Surrogate-model predictions for real and hypothetical materials (not first-principles results).

Q: What does ML-r2SCAN with HSE06 band edges give for interstitial Y in YOF (P4/nmm) (in the growth that favours it most) (remark: further charges may be stable)?
A: The formation energy with the Fermi level at midgap is 2.03 eV.

Task: estimate the ML model of the study of a defect (r2SCAN+rVV10, against HSE06's band edges) result for interstitial fluorine (F_{i}) in trigonal SiS2 (P-3m1) (remark: further charges may be stable).
Answer: ΔH_f of the defect at E_F = E_VBM + E_g/2 in its most favorable growth limit 2.05 eV

Task: estimate the ML-r2SCAN+rVV10 with HSE06 band edges result for a strontium-on-gallium substitution (SrGa) in chalcopyrite In0.5Ga0.5As (in the growth that favours it most) (remark: further charges may be stable).
Answer: formation energy with the Fermi level at midgap 2.48 eV

Task: estimate the ML-r2SCAN with HSE06 band edges result for sodium on the sulfur site (NaS) in hexagonal Na6CoS4 (P6_3mc) (in the growth that favours it most) (remark: further charges may be stable).
Answer: formation energy with the Fermi level at midgap 1.91 eV

Task: estimate the ML-r2SCAN with HSE06 band edges result for a tantalum self-interstitial (Ta_{i}) in monoclinic SrTa2O6 (P2_1/c) (in the growth that favours it most) (remark: further charges may be stable).
Answer: formation energy with the Fermi level at midgap -2.72 eV

Q: What does ML-r2SCAN with HSE06 band edges give for hafnium on the cesium site (HfCs) in monoclinic Cs2Hf7O15 (C2/m) (in the growth that favours it most) (remark: further charges may be stable)?
A: The formation energy with the Fermi level at midgap is -0.29 eV.

Task: estimate the ML-r2SCAN+rVV10 with HSE06 band edges result for an iron-on-gallium substitution (FeGa) in rhombohedral CdGa4Sb4Se (R3m) (in the growth that favours it most) (remark: further charges may be stable).
Answer: formation energy with the Fermi level at midgap 0.99 eV

Q: What does ML-r2SCAN+rVV10 with HSE06 band edges give for an antimony-on-selenium substitution (SbSe) in monoclinic BaSe2 (C2/c) (in the growth that favours it most) (remark: further charges may be stable)?
A: The formation energy with the Fermi level at midgap is 2.14 eV.